Estimates, from a fitted model

# ML-estimated formation energy [eV/atom]; ML-estimated thermal conductivity [W/(m K)]; ML-estimated Vickers hardness H_V [GPa]
Ce3CoS6 (Cmc21) -2.0 1.3 3.58
K6Be2Pd3Cl16 -1.6 0.9 1.17
Al2FeW -0.23 17 6.1
NbGa -0.39 24 7.3
Ni2BaO2 -1.6 9 5.2
Fe3NiC 0.02 11 7.6
VNi2Pb -0.03 9 2.64
InCl3 -1.4 1.7 0.68
orthorhombic RbBeF3 (P212121) -3.4 1.7 1.70
TaZn -0.10 26 4.99
Rb5EuI7 -1.7 0.74 0.412
Mo1.03Pt1.97 -0.29 47 3.94
monoclinic Fe0.96Co0.04S1.33 (C2/m) -0.56 3.6 2.67
Y0.9Sc0.1H1.92 -0.76 36 3.86
YPd2 -0.8 24 5.0
LaAl0.12Ni4.88 -0.27 32 5.00